Estimated by a model fitted to DFT

We ran ML-predicted HSE06 on Fe on Hf's site next to interstitial Fe in monoclinic HfO2 (P21/c) (remark: shallow levels aren't counted) and found that its +1/0 level, VBM-referenced is 2.5 eV.
We ran ML-HSE06 on C on Si's site next to Fe on Si's site in 3C-SiC (remark: shallow levels aren't counted) and found that its ε(+1/0) − E_V is 0.59 eV.
We ran ML-HSE06 on Ca on Si's site next to N on O's site in α-quartz SiO2 (remark: shallow levels aren't counted) and found that its transition level above valence band (+1/0) is 2.38 eV.
We ran surrogate HSE06 on Na occupying one In site adjacent to the F_i defect in c-In2O3 (remark: shallow levels aren't counted) and found that its transition level for +1/0 relative to the VBM is 0.37 eV.
We ran ML-HSE06 on Sc on Mg's site next to interstitial N in B1 MgO (remark: shallow levels aren't counted) and found that its +1/0 charge-state transition energy above the VBM is 2.37 eV.
When the B_C-Cu_i pair in diamond is calculated with ML-HSE06 (remark: shallow levels aren't counted), the E(0/-1) − E_VBM is 4.76 eV.
We ran ML-predicted HSE06 on a complex of an extra Li atom between lattice sites and a single C atom replacing Al at nearest-neighbour separation in α-Al2O3 (remark: shallow levels aren't counted) and found that its (-3/-4) level measured from the valence band maximum is 7.04 eV.
We ran ML-predicted HSE06 on a nearest-neighbor pair of a Sn_Al substitution and a S_N substitution in wurtzite AlN (remark: shallow levels aren't counted) and found that its transition level above valence band (+2/0) is 3.56 eV.